formula	method	remark	result
Al0.75In0.25P/InP0.75As0.25 heterostructure (substrate: InP(001))	ML-HSE06+SOC	this method failed a lab check	valence band offset (In0.25Al0.75P relative to InAs0.25P0.75) -0.26 eV
In0.125Al0.4375Ga0.4375Sb/Al0.8125Ga0.1875As0.125Sb0.875 heterostructure (substrate: InP(001))	ML-HSE06+SOC	this method failed a lab check	valence band offset (In0.125Al0.4375Ga0.4375Sb relative to Al0.8125Ga0.1875As0.125Sb0.875) 0.34 eV
AlSb0.3125As0.6875/Sn0.03125Si0.96875 heterostructure (substrate: Ge(110))	ML-HSE06+SOC	this method failed a lab check	valence band offset (AlAs0.6875Sb0.3125 relative to Si0.96875Sn0.03125) 0.06 eV
Ga0.8125Al0.1875N/In0.125Al0.375Ga0.5N heterostructure (substrate: GaN(0001))	ML-HSE06+SOC	this method failed a lab check	valence band offset (Al0.1875Ga0.8125N relative to In0.125Al0.375Ga0.5N) -0.04 eV
In0.875Ga0.125As/In0.6875Al0.3125As0.75Sb0.25 on In0.1875Al0.8125As0.8125Sb0.1875(001)	ML-HSE06+SOC	this method failed a lab check	valence band offset (In0.875Ga0.125As relative to In0.6875Al0.3125As0.75Sb0.25) -0.16 eV
Hg0.25Cd0.75S0.8125Se0.1875/In0.625Al0.125Ga0.25As heterostructure (substrate: GaSb(001))	ML-HSE06+SOC	this method failed a lab check	valence band offset (Hg0.25Cd0.75S0.8125Se0.1875 relative to In0.625Al0.125Ga0.25As) -0.87 eV
AlP0.4375As0.5625/In0.25Al0.75As0.3125P0.6875 heterostructure (substrate: GaAs(001))	ML-HSE06+SOC	this method failed a lab check	valence band offset (AlAs0.5625P0.4375 relative to In0.25Al0.75As0.3125P0.6875) -0.01 eV
GaP0.0625As0.9375/GaAs0.125P0.625Sb0.25 heterostructure (substrate: GaAs(110))	ML-HSE06+SOC	this method failed a lab check	valence band offset (GaAs0.9375P0.0625 relative to GaAs0.125P0.625Sb0.25) -0.10 eV